Output of a DFT surrogate

Calculations on the interface between Ca2In and Si (111) with ML-r²SCAN with HSE06 band edges (remark: this method failed a lab check) yield a Schottky barrier Φ_n of 0.45 eV. With ML-r²SCAN with HSE06 band edges, we obtain for TaAl3 on GaP(001) (remark: this method failed a lab check) a Schottky barrier Φ_n of 0.98 eV. Calculations on the interface between Y5Sn3 and InGaP2 (110) with ML-r²SCAN with HSE06 band edges (remark: this method failed a lab check) yield a Schottky barrier Φ_n of 0.72 eV. With ML-r²SCAN with HSE06 band edges, we obtain for the interface between Ta2Se and ZnO (000-1) (remark: this method failed a lab check) a Schottky barrier Φ_n of 0.29 eV. With ML-r²SCAN with HSE06 band edges, we obtain for ScH2 on Si(111) (remark: this method failed a lab check) a Schottky barrier Φ_n of 0.23 eV. Calculations on ScGa2 on GaSb(001) with ML-r²SCAN with HSE06 band edges (remark: this method failed a lab check) yield a Schottky barrier Φ_n of 0.26 eV. Calculations on ScRu on Si(111), with segregated Cl with ML-r²SCAN with HSE06 band edges (remark: this method failed a lab check) yield a Schottky barrier Φ_n of 0.37 eV. With ML-r²SCAN with HSE06 band edges, we obtain for CaPb3 on c-BN(001) (remark: this method failed a lab check) a Schottky barrier Φ_n of 3.40 eV.